crystal; symmetry; method; surface energy [J/m2]
BeSnAs₂(101); #122; ML-DFT (r2SCAN); 0.9
CsRbSn₂Bi₂(211); #225; ML-DFT (r2SCAN); 0.2